Estimated by a model fitted to DFT

Calculations on P-3m1 Nd2O2Se(01-11) on Pm-3m TlCl(100) with ML-predicted r²SCAN+rVV10 yield a work of separation W_sep of 0.32 J/m^2.
With ML-predicted r²SCAN+rVV10, we obtain for I4/mcm W5Si3(110) on Im-3m V(110) a work of separation W_sep of 5.25 J/m^2.
With ML-predicted r²SCAN+rVV10, we obtain for Pnma PdGe(101) on I41/amd ScVO4(101) (remark: this method failed a lab check: work of separation) a work of separation W_sep of 0.74 J/m^2.
Calculations on Pm-3m Ti3InN(110) on Fm-3m Cs2PbCl6(110) with ML-predicted r²SCAN+rVV10 (remark: this method failed a lab check: work of separation) yield a work of separation W_sep of 2.31 J/m^2.
Calculations on the orthorhombic BaTiO3(100)/tetragonal Pb2ZrTiO6(110) [perovskite (100)] interface with ML-predicted r²SCAN+rVV10 yield a work of separation W_sep of 2.53 J/m^2.
With ML-predicted r²SCAN+rVV10, we obtain for CuZn(110) on a Ta-terminated TaN(10−12) (tungsten carbide structure) substrate (remark: this method has passed no lab check, and failed one on pairs that react) a work of separation W_sep of 3.35 J/m^2.
With ML-predicted r²SCAN+rVV10, we obtain for Pm-3m YMg(110) on F-43m AlP(110) (remark: this method failed a lab check: work of separation) a work of separation W_sep of 2.25 J/m^2.
Calculations on the cubic NbC(100)/wurtz-stannite Cu2CdSiS4(010) interface with ML-predicted r²SCAN+rVV10 (remark: this method failed a lab check: work of separation) yield a work of separation W_sep of 0.9 J/m^2.
Calculations on the hexagonal Zr5Si3(10-10)/orthorhombic SrHfO3(001) interface with ML-predicted r²SCAN+rVV10 (remark: this method failed a lab check: work of separation) yield a work of separation W_sep of 2.32 J/m^2.
Calculations on F-43m BeSe(110) on Pnma CaH2(100) with ML-predicted r²SCAN+rVV10 yield a work of separation W_sep of 1.03 J/m^2.
Calculations on Pm-3m NbIr3(110) on Fm-3m K2PdCl6(110) with ML-predicted r²SCAN+rVV10 (remark: this method failed a lab check: work of separation) yield a work of separation W_sep of 2.15 J/m^2.
Calculations on the cubic RuAl(110)/tetragonal GeO2(100) interface with ML-predicted r²SCAN+rVV10 (remark: this method failed a lab check: work of separation) yield a work of separation W_sep of 2.85 J/m^2.
Calculations on the cubic YB12(111)/MAX-phase Ti2AlN(0001) interface with ML-predicted r²SCAN+rVV10 yield a work of separation W_sep of 8.59 J/m^2.
With ML-predicted r²SCAN+rVV10, we obtain for F-43m GaSb(110) on R-3m KPrS2(10-14) a work of separation W_sep of 0.4 J/m^2.
Calculations on Fm-3m ZrN(100) on P-6m2 NbN(10-10) with ML-predicted r²SCAN+rVV10 yield a work of separation W_sep of 2.34 J/m^2.
With ML-predicted r²SCAN+rVV10, we obtain for Fm-3m AcH2(111) on Imm2 Cu2SnTe3(101) a work of separation W_sep of 1.43 J/m^2.
Calculations on the hexagonal Ru2B3(10-10)/rock-salt ThSe(100) interface with ML-predicted r²SCAN+rVV10 yield a work of separation W_sep of 2.79 J/m^2.
With ML-predicted r²SCAN+rVV10, we obtain for the bcc Nb(110)/orthorhombic LaInO3(100) interface (remark: this method failed a lab check: work of separation) a work of separation W_sep of 3.08 J/m^2.
With ML-predicted r²SCAN+rVV10, we obtain for the hexagonal Ti2AlC(0001)/cubic Pd13Te3(111) interface a work of separation W_sep of 4.35 J/m^2.
Calculations on Fm-3m SrTe(100) on P-3m1 La2O3(0001) with ML-predicted r²SCAN+rVV10 yield a work of separation W_sep of 0.74 J/m^2.
With ML-predicted r²SCAN+rVV10, we obtain for the trigonal La2O2S(01-11)/orthorhombic Ba3P4(010) interface a work of separation W_sep of 0.61 J/m^2.
Calculations on the cubic Cs2PtCl6(110)/cubic ZrO2(110) interface with ML-predicted r²SCAN+rVV10 yield a work of separation W_sep of 0.43 J/m^2.
Calculations on Ga(010) on Na2O(111) (antifluorite structure) with ML-predicted r²SCAN+rVV10 (remark: this method failed a lab check: a work of adhesion's change between two substrates) yield a work of separation W_sep of 0.75 J/m^2.
With ML-predicted r²SCAN+rVV10, we obtain for the hexagonal AlN(10-10)/orthorhombic KAuO2(011) interface a work of separation W_sep of 1.49 J/m^2.
With ML-predicted r²SCAN+rVV10, we obtain for Pt(001) on a VSi-terminated V3Si(001) (A15 type) substrate (remark: this method has passed no lab check, and failed one on pairs that react) a work of separation W_sep of 5.32 J/m^2.
With ML-predicted r²SCAN+rVV10, we obtain for the enargite-type Cu3PSe4(010)/α-SrUO4(01-12) interface a work of separation W_sep of 0.72 J/m^2.
Calculations on the cubic ZrC(100)/monoclinic HfS3(001) interface with ML-predicted r²SCAN+rVV10 (remark: this method failed a lab check: work of separation) yield a work of separation W_sep of 0.48 J/m^2.
Calculations on the C15 NdMg2(111)/rhombohedral MoS2(0001) interface with ML-predicted r²SCAN+rVV10 (remark: this method failed a lab check: work of separation) yield a work of separation W_sep of 1.29 J/m^2.
With ML-predicted r²SCAN+rVV10, we obtain for the cubic HfRu(110)/monoclinic Ni5Ge3(100) interface a work of separation W_sep of 4.03 J/m^2.
Calculations on the TiSi2(010) (Cmcm)/CsCl-type PrHg(111) interface with ML-predicted r²SCAN+rVV10 yield a work of separation W_sep of 2.37 J/m^2.
Calculations on the tetragonal Fe2B(101)/MAX-phase V2GaC(0001) interface with ML-predicted r²SCAN+rVV10 yield a work of separation W_sep of 5.16 J/m^2.
With ML-predicted r²SCAN+rVV10, we obtain for the cubic NiAl(111)/tetragonal Ti5Se4(110) interface a work of separation W_sep of 1.83 J/m^2.